Estimates, from a fitted model

For each compound: ML-estimated fundamental band gap [electron volts]; ML-estimated Debye temperature [K]; ML-estimated volume per atom [Å³/atom]; ML-estimated ion-clamped dielectric constant; ML-estimated polycrystalline shear modulus [GPa]
Si₀.₉₇Ge₀.₀₃: 1.08, 605, 20.2, 11.8, 62
ScNaTe0.1S1.9: 2.76, 388, 20.5, 5.5, 34.5
NaNb2PTe10: 0.61, 153, 30.6, 11.7, 11.9
Li1 Mg1 P1 Se4: 2.35, 228, 23.8, 5.3, 15.1
K1 Sb1 Sr1: 1.24, 201, 38.0, 6.9, 14.9
Ca5As1.5P1.5O12F: 6.34, 491, 12.92, 2.75, 41.3
Cu1.49Ag0.51ZnSnS4: 1.49, 286, 20.6, 7.2, 26.7
Mg1 O4 Y2: 5.87, 535, 13.37, 3.53, 71